## RbSeO₄F (P-1)
ML-r2SCAN results
effective hole mass: 23 m_e

## Ba₂(SiN₂)HCl (Cm)
ML-r2SCAN+rVV10 results
effective hole mass: 3 m_e

## Se2SBr3F9 (Cc)
ML-r2SCAN+rVV10 results
effective hole mass: 8 m_e

## RbAgZrS3 (Cmcm)
ML-r2SCAN results
effective hole mass: 0.7 m_e

## ZnMg₂F₆ (Cmce)
ML-r2SCAN results
effective hole mass: 6 m_e

## CsC2N2I3 (Pmmn)
ML-r2SCAN+rVV10 results
effective hole mass: 2.5 m_e

## PbFe₃O(AsO₄)₃ (P2₁/m)
ML-r2SCAN+U results
effective hole mass: 4 m_e

## InGa₃S₄ (Cmce)
ML-r2SCAN+rVV10 results
effective hole mass: 0.7 m_e

## Ac₄Nd₂S₃F₁₂ (Cmc2₁)
ML-r2SCAN results
effective hole mass: 2.0 m_e

## TiRuSe₂S₂O (P2₁3)
ML-r2SCAN results
effective hole mass: 1.6 m_e

## Bi₃Se₃O₁₁ (Imm2)
ML-HSE06 results
effective hole mass: 4 m_e

## Na2Cr2SbS6 (C2/m), carriers: holes
ML-HSE06 with spin-orbit coupling where it matters, averaged at 300 K, over all directions results
average effective mass of holes with the HSE06 hybrid functional: 1.9 m_e

## K2PrUO6 (Fm-3m)
ML-r2SCAN results
effective hole mass: 2.1 m_e

## Rb3Li2I5 (Pnma)
ML-r2SCAN results
effective hole mass: 3.0 m_e

## K₂NpCrSnSe₆ (P2₁/c)
ML-r2SCAN+rVV10 results
effective hole mass: 1.7 m_e

## Li₂Nd₃Er₃Si₂S₁₄ (P3m1)
ML-r2SCAN results
effective hole mass: 1.8 m_e

## RbBi2Cl7 (Cmmm)
ML-r2SCAN+rVV10 results
effective hole mass: 0.4 m_e

## Cs3KAu2H6 (P-3m1)
ML-r2SCAN+rVV10 results
effective hole mass: 1.1 m_e

## GaSi₂Te₃AsS₃ (P2/c)
ML-r2SCAN+rVV10 results
effective hole mass: 0.7 m_e

## Pb2Ga2S5 (F-43m)
ML-r2SCAN results
effective hole mass: 1.3 m_e

## NaTlHgF₆ (P312)
ML-r2SCAN results
effective hole mass: 5 m_e

## BiAl₃P₄ (P-43m)
ML-r2SCAN results
effective hole mass: 0.6 m_e

## CeCrF₆ (Fm-3m)
ML-r2SCAN+U results
effective hole mass: 22 m_e

## Cu₂MgPdO₅ (Cmc2₁)
ML-r2SCAN+U results
effective hole mass: 3 m_e